Estimated by a model fitted to DFT

ML-r2SCAN meta-GGA run on θ-aluminum oxide [#12], Y(i) diffusion, 3+ charge state finished: migration barrier = 1.42 eV
ML-HSE06 hybrid DFT run on HfSiO4 [I41/amd], Fe migration by the interstitial mechanism, zircon-type, charge +2 finished: migration barrier = 0.6 eV
estimated HSE06 hybrid DFT run on ZnTe [F-43m], As migration by the interstitial mechanism, zinc-blende, charge 0 finished: migration barrier = 0.49 eV
ML-r2SCAN meta-GGA run on diamond-cubic carbon [#227], Zn(i) diffusion, neutral charge state finished: migration barrier = 2.4 eV
ML-estimated r2SCAN meta-GGA run on tetragonal zirconium dioxide [#137], Fe(i) diffusion, 3+ charge state finished: migration barrier = 2.21 eV
ML-r2SCAN meta-GGA run on ordered zinc-blende SiGe [#216], Ru(i) diffusion, 2+ charge state finished: migration barrier = 1.23 eV
surrogate r2SCAN meta-GGA run on Si2N2O [Cmc21], B migration by the interstitial mechanism, orthorhombic, charge +1 finished: migration barrier = 1.52 eV
ML-r2SCAN meta-GGA run on α-quartz germania [#152], B(i) diffusion, 1- charge state finished: migration barrier = 2.19 eV